Estimates, from a fitted model

Columns: ML-estimated thermal conductivity k [W/(m K)]; ML-estimated bulk modulus [GPa]; ML-estimated hardness [GPa]
Ca0.87Sr0.13F2 is 4.7, 80, 1.89
KZnBi is 2.1, 26, 1.16
CrZnAs is 4.8, 80, 3.78
Mg(SbSe2)2 is 1.0, 31, 0.94
LiGaSn is 5.6, 46, 3.47
BeCuBi is 29, 72, 3.65
monoclinic Sr3Zn2As4 (space group C2/m, No. 12) is 1.5, 52, 3.32
tetragonal Gd0.99Sc0.01NbO4 (space group I4_1/amd, No. 141) is 4.2, 150, 6.0
BaSnN2 is 6.3, 90, 6.2
Ba2LuTaO6 is 3.8, 160, 9.1
Cs4ICl5 is 0.45, 12, 0.447
Na0.8Li0.2ZnP3O9 is 1.8, 55, 5.4
Yb2.88Ce0.12Se4 is 1.2, 66, 2.39
Sc6CuTe2 is 4.8, 72, 4.16
LiTl3S2 is 0.8, 19, 0.479
Si0.94Sn0.06 is 31, 90, 8.9
CaPdO2 is 7.2, 120, 7.1
Pr3SnSb5 is 7.3, 63, 3.23
PI5 is 0.79, 9, 0.68
SiNiPd is 20, 180, 4.80
LaEuSe2O is 1.7, 73, 3.33
Si3Ga4O12 is 6.8, 120, 10.5
Zr5NaSb3 is 7.5, 90, 5.3
CuCr1.79Sn0.21S4 is 2.0, 90, 4.15